Output of a DFT surrogate for known or invented materials.

Calculations on Pd5Zn [Cmmm, no. 65] with ML-DFT (r2SCAN) yield a mean interband ε2 from 800 to 2500 nm of 50.